ML estimates for materials that may not exist.

Al3Si [Pm-3n] by ML-DFT-r2SCAN (remark: without LO-TO splitting) -> highest optical phonon frequency at Γ 347 cm^-1
orthorhombic Mg5Ge2N6 [C222, no. 21] by ML-DFT-HSE06 -> estimated VBM–CBM gap 3.17 eV
non-crystalline Co0.92P0.08 by ML-DFT-r2SCAN (remark: a learned potential made the glass) -> density 8.60 g/cm³
Sr2Pb5Cu2S8 [P-1], Pb on Cu's site, in the growth that favours it most by ML-r2SCAN with HSE06 band edges (remark: further charges may be stable) -> midgap formation energy 1.04 eV
non-crystalline Ti0.56Ta0.29P0.15 by ML-DFT-r2SCAN (remark: a learned potential made the glass) -> formation energy per atom -0.30 eV/atom
orthorhombic ZnYTe2O7 [Ama2, no. 40], substitutional carbon impurity at the oxygen site (C_O), in the growth that favours it most by ML-r2SCAN with HSE06 band edges (remark: further charges may be stable) -> midgap formation energy 5.43 eV
orthorhombic Co2MgLa2 [Cmmm, no. 65], (061)-oriented surface by ML-DFT-PBEsol -> surface energy γ 0.89 J/m^2
amorphous Si44Se56 by ML-r2SCAN+D3 (remark: a learned potential made the glass) -> formation energy per atom -0.31 eV/atom
TlP3PbS3N6 [P21/c] by ML-DFT-r2SCAN -> electron band mass 1.19 m_e
largely disordered Zr3Tc on amorphous Al2O3 with 4.5 O/nm² between them by ML-DFT-r2SCAN (remark: a learned potential made the glass; this method failed a lab check) -> gate electrode EWF 3.50 eV
silicon lanthanum oxynitride glass (La/(Si+La) = 0.26, N/(N+O) = 0.55) by ML-DFT-r2SCAN (remark: a learned potential made the glass) -> low-frequency dielectric constant 12.5
orthorhombic GaHo2 [Pnma, no. 62], (001)-oriented surface by ML-DFT-PBEsol -> vacuum work function 3.24 eV
Br-doped Rh at 900 K by ML-DFT-r2SCAN -> grain-boundary segregation free energy ΔG_seg -1.35 eV
Cu2ZnSiTeS3 [Cm], Mg on Cu's site by ML-r2SCAN with HSE06 band edges (remark: further charges may be stable) -> transition level ε(+1/0) measured from the VBM 1.76 eV
CePa2O7 [Pa-3] by ML-r2SCAN+U -> shear elastic modulus 72 GPa
rhombohedral IrTlBr4 [R3, no. 146] by ML-r2SCAN+rVV10 -> formation energy -0.52 eV/atom
a-La0.6Y0.4O0.91N0.39/GaN gate stack by ML-r2SCAN with hybrid band edges (remark: a learned potential made the glass; this method failed a lab check) -> conduction-band edge of La0.6Y0.4O0.91N0.39 above that of GaN 0.63 eV
cubic Mg16Co7Ti6 [Fm-3m, no. 225] by ML-DFT-r2SCAN -> bulk modulus K 75 GPa
TaS2(0001) contact to 4H SiC(0001)A, coincidence cell 2 by ML-r2SCAN+rVV10 with HSE06 band edges (remark: this method failed a lab check) -> barrier height Φ_Bn 1.14 eV
tetragonal Al3Zn5Dy [I4/mmm, no. 139] by ML-DFT-r2SCAN (remark: 4f levels left out) -> estimated VBM–CBM gap 0.00 eV
amorphous In52Ta48 oxide by ML-r2SCAN+rVV10 (remark: a learned potential made the glass) -> elastic modulus 101 GPa
MgTi4Fe5 [P4/mmm], (001) surface by ML-DFT-r2SCAN -> DFT-r2SCAN OH adsorption energy -1.73 eV
triclinic C16H16CuIr2O10 [P-1, no. 2] by ML-DFT-HSE06 -> estimated VBM–CBM gap 3.08 eV
monoclinic PdH6Sb4O4 [P2_1/m, no. 11], (001)-oriented surface by an ML model of the study of adsorption in HSE06 (starting from r2SCAN+rVV10's structures) -> adsorption energy E_ads of CO calculated with the HSE06 hybrid functional -0.02 eV
Nb0.55La0.45O2.05 glass by ML-r2SCAN+rVV10 (remark: a learned potential made the glass) -> formation energy per atom -3.31 eV/atom
tetragonal In4Sb3S [I-42m, no. 121], neutral vacancy on the indium sublattice (V_In), In-rich by ML-r2SCAN+rVV10 -> defect formation energy -0.21 eV
orthorhombic Pr4N2Se3 [Pnc2, no. 30], native nitrogen interstitial (N_i) by ML-r2SCAN+rVV10 with HSE06 band edges (remark: further charges may be stable; 4f levels left out) -> transition level ε(+1/0) measured from the VBM 1.08 eV
rhombohedral Cu4Mn3GdO12 [R-3, no. 148] by ML-r2SCAN+U -> effective hole mass 2.97 m_e
cubic GaAs [F-43m, no. 216], vacancy on the gallium sublattice (V_Ga) by ML-DFT-HSE06 (remark: further charges may be stable) -> transition level ε(0/−1) measured from the VBM 0.30 eV
orthorhombic Mo2Ag6O9 [Pma2, no. 28] by ML-r2SCAN+U -> bulk modulus K 50.8 GPa
rhombohedral CdMgOSe [R3m, no. 160], hydrogen at an interstitial site (H_i), in the growth that favours it most by ML-r2SCAN+rVV10 with HSE06 band edges (remark: further charges may be stable) -> midgap formation energy 0.44 eV
Na2NiSi4O10 [P-1], Ni and Si on each other's sites, charge: 0 by ML-r2SCAN+U -> formation energy of a close antisite pair 2.29 eV